These calculated values have been blurred a little, so none is exact

formula	space group	case	method	remark	result
α-quartz silica	-	(As_Si–As_Si) defect complex	approximate DFT-HSE06	the host may rearrange around As_Si–As_Si(0)	binding energy of the complex (positive if bound) for neutral defects 1.85 eV
monoclinic hafnium oxide	#14	(Mg_Hf–Lu_Hf) defect complex	approximate DFT-HSE06	-	binding energy of the complex (positive if bound) for Fermi level at the conduction band minimum -0.32 eV
gallium nitride	-	(C_Ga–C_Ga) defect complex	approximate DFT-HSE06	-	binding energy of the complex (positive if bound) for neutral defects 1.83 eV
beta-gallium oxide	#12	(Liᵢ–Fe_Ga) defect complex	approximate DFT-HSE06	-	binding energy of the complex (positive if bound) for (Fe_Ga–Liᵢ)⁺² formed from Fe_Ga⁺¹ + Liᵢ⁺¹ -0.18 eV